| formula | symmetry | case | functional | remark | result |
|---|---|---|---|---|---|
| Cu3Nb2O8 | P-1, no. 2 | (01-1) surface | ML-r2SCAN+U+rVV10 | - | VBM depth below vacuum 7.08 eV |
| BaFe2O6 | C2/m | - | ML-r2SCAN+U | - | G-modulus 41.0 GPa |
| CoSn(10-10) on MgSe(100) | - | - | ML-r2SCAN+rVV10 with HSE06 band edges | this method failed a lab check | n-type barrier height 0.71 eV |
| LiErF4 | I41/amd, no. 141 | (116) surface | ML-r2SCAN | 4f levels left out | VBM depth below vacuum 8.93 eV |
| Ba3SiO5(112) on a Cu2ZnGeS4(110) substrate | - | - | ML-r2SCAN+rVV10 with HSE06 band edges | - | ΔEv (Ba3SiO5 relative to Cu2ZnGeS4) 0.28 eV |
| C14H18BrClN2 | P-1, no. 2 | - | ML-r2SCAN+rVV10 | - | effective hole mass 9.1 m₀ |
| La3ReB7 | Cmcm | B migration by the interstitial mechanism, path: the easiest | ML-r2SCAN on a learned potential's paths | - | migration energy ΔEm 0.52 eV |
| KY4In5Se8S6 | P-1, no. 2 | - | ML-HSE06 | - | enthalpy of formation -1.39 eV atom⁻¹ |
| ordered SrZr0.75Hf0.25O3 | I4mm, no. 107 | interstitial strontium diffusion, ion charge: 2, path: the easiest | ML-HSE06 on a learned potential's paths | - | migration energy ΔEm 0.87 eV |
| amorphous Mg59Si41 oxynitride with 17% N | - | - | ML-r2SCAN | a learned potential made the glass | per-atom formation energy -2.58 eV atom⁻¹ |
| Bi2Si2O7 | C2/m, no. 12 | C(O) center | ML-r2SCAN with HSE06 band edges | further charges may be stable | ε(+/0) − Ev 1.23 eV |
| a-SiSrZrOxNy (Si:Sr:Zr = 79:13:8, O:N = 50:50) | - | - | ML-r2SCAN+rVV10 | a learned potential made the glass | energy of formation ΔEf -2.07 eV atom⁻¹ |
| ML MoSe2 supported on Ag(111) | - | - | ML-r2SCAN+rVV10 | - | unrelaxed W_sep 0.71 J m⁻² |
| a-ScNbO4–SiGe interface | - | - | ML-r2SCAN with hybrid band edges | a learned potential made the glass; this method failed a lab check | CBO (ScNbO4 relative to SiGe) 0.91 eV |
| Al2ZrO5 | Cmcm, no. 63 | (001) surface, from the bulk band edges | ML-HSE06 | - | VBM depth below vacuum 7.20 eV |
| InGaAs (In content 31.25%)/In0.75Al0.25As0.25P0.75 heterojunction, strained to InP (001) | - | - | ML-HSE06 + spin-orbit coupling | this method failed a lab check | ΔEc (In0.75Al0.25As0.25P0.75 relative to In0.3125Ga0.6875As) 0.49 eV |
| Co2AlSi2 | P-4c2, no. 116 | pair of Si_Co and Co_Si antisite defects, charge: 0 | ML-r2SCAN | - | site-exchange energy for two neighboring atoms 2.42 eV |
| BaB2PbO6 | R3, no. 146 | - | ML-r2SCAN+U and HSE06 | - | optical dielectric constant 3.54 |
| GdInO2 | P-1, no. 2 | (001) surface | ML-PBEsol | - | surface energy γ 0.49 J m⁻² |
| CaLaRhPd | Pmmn, no. 59 | - | ML-r2SCAN+rVV10 | - | estimated energy band gap 0.00 eV |
| Ni(NO3)2 | P21/c, no. 14 | at 300 K | ML-r2SCAN+U | - | κ_lat without phonon-isotope scattering 2.56 W m⁻¹ K⁻¹ |
| P4/mmm TaRu(111) on Fm-3m LiF(100) | - | - | ML-r2SCAN+rVV10 with HSE06 band edges | this method failed a lab check | n-type barrier height 4.54 eV |
| Cr | Im-3m, no. 229 | dilute Sc dopant | ML-r2SCAN | - | dissolution energy from the elemental solute 1.50 eV |
| Nb3CrNi6TeO18 | P1, no. 1 | at 300 K | ML-r2SCAN+U | - | κ_lat without phonon-isotope scattering 6.1 W m⁻¹ K⁻¹ |